Estimated by a model fitted to DFT

## HfO2 (Pca21), Ca on Hf's site next to Ti on Hf's site
ML-estimated HSE06 results
pair binding energy at total charge -4: -0.56 eV

## wurtzite GaN, Cu_Ga substitution next to Na at a Ga site
ML-predicted HSE06 results
complex binding energy with E_F at mid-gap: -0.36 eV

## HfZrO4 (Pc), nearest-neighbour pair of Ca at a site normally held by Hf and substitutional La on the Zr site, an ordered alloy
ML-predicted HSE06 results
binding energy associated with Ca_Hf(0) + La_Zr(-1) → Ca_Hf–La_Zr(-1): 0.48 eV

## β-SiC, Al occupying one C site and one In atom in place of a host C atom on neighbouring sites
estimated HSE06 results
energy released by the reaction Al_C(+1) + In_C(+1) → Al_C–In_C(+2): 1.06 eV

## diamond cubic elemental silicon (#227), pair made of an interstitial vanadium atom and an interstitial vanadium atom
surrogate hybrid DFT (HSE06) results
E$_b$ (Fermi level at the conduction band minimum, positive = bound): 1.5 eV

## θ-Al2O3, complex of a C_i interstitial and interstitial hydrogen
ML-HSE06 results
complex binding energy for total charge +1: 0.86 eV

## cubic InP (F-43m), substitutional Mn on the In sublattice paired with an In vacancy
ML-HSE06 results
pair binding energy for a Fermi level at the valence band's top: 0.35 eV